Surrogate-model predictions

With ML-r2SCAN+rVV10, we obtain for hexagonal Ti2InN(0001) on a tetragonal WSi2(101) substrate a work of separation (WoS) of 4.43 J m⁻².

With ML-r2SCAN+rVV10, we obtain for body-centered cubic Na(111) on a cubic YB6(110) substrate a work of separation (WoS) of 1.81 J m⁻².